Surrogate-model predictions

| Formula | Space group | Case | Method | Remark | Result |
|---|---|---|---|---|---|
| bixbyite Sc2O3 | - | Mg_Sc substitutional defect and a single Be atom replacing Sc side by side | ML-estimated HSE06 | shallow levels aren't counted | energy of the 0/-2 transition above the valence band top 1.43 eV |
| hafnon, HfSiO4 | - | P at a site normally held by Si and one F atom in place of a host O atom on neighbouring sites | ML-predicted HSE06 | shallow levels aren't counted | thermodynamic charge transition level (+2/0) from the valence band 4.36 eV |
| bixbyite In2O3 | - | nearest-neighbour pair of one Si atom in place of a host In atom and an extra N atom between lattice sites | surrogate HSE06 | shallow levels aren't counted | transition level above valence band (+1/0) 1.89 eV |
| α-quartz SiO2 | - | first-neighbour pair formed by interstitial N and interstitial C | ML-predicted HSE06 | shallow levels aren't counted | (-1/-3) level measured from the valence band maximum 7.1 eV |
| diamond cubic Si | Fd-3m | Al_Si substitution next to Zn at a Si site | ML-predicted HSE06 | shallow levels aren't counted | 0/-1 charge-state transition energy above the VBM 0.28 eV |
| fluorite CeO2 | - | first-neighbour pair formed by interstitial Cr and one H atom in an interstitial position | ML-predicted HSE06 | shallow levels aren't counted | transition level above valence band (0/-1) 3.51 eV |
| monoclinic ZrO2 | P21/c | I on the O site paired with a H_i interstitial | ML-HSE06 | shallow levels aren't counted | transition level for 0/-2 relative to the VBM 4.91 eV |
| 4H-SiC | - | vanadium at the Si position adjacent to Sb at the Si position | estimated HSE | shallow levels aren't counted | transition level ε(+/2+) measured from the VBM 0.63 eV |
| rutile SnO2 | - | 1NN complex of Mg occupying one Sn site with a single Sr atom replacing Sn | ML-predicted HSE06 | shallow levels aren't counted | -1/-2 charge-state transition energy above the VBM 1.64 eV |
| B4 ZnO | - | interstitial Ni immediately neighbouring F at an interstitial site | ML-HSE06 | shallow levels aren't counted | +1/0 ionization level above the VBM 1.47 eV |
| rutile TiO2 | - | one Mn atom in an interstitial position in the first coordination shell of a vacancy left by a missing Ti atom | ML-predicted HSE06 | shallow levels aren't counted | thermodynamic charge transition level (0/-1) from the valence band 1.71 eV |
| quartz-type GeO2 | - | complex of one In atom in place of a host Ge atom and C occupying one O site at nearest-neighbour separation | ML-predicted HSE06 | shallow levels aren't counted | transition level for -2/-3 relative to the VBM 5.42 eV |